Values estimated by a neural network (not first-principles results):

ML-r2SCAN+rVV10 with HSE06 band edges predicts that the cubic NaF (100)/hexagonal AcBr3 (10-10) interface has a valence band offset Ev(NaF) − Ev(AcBr3) of -1.08 eV.
ML-r2SCAN+rVV10 with HSE06 band edges predicts that the hexagonal ZnS (10-10) [4H polytype]/tetragonal Cu2CdSiTe4 (001) interface has a valence band offset Ev(ZnS) − Ev(Cu2CdSiTe4) of -1.47 eV.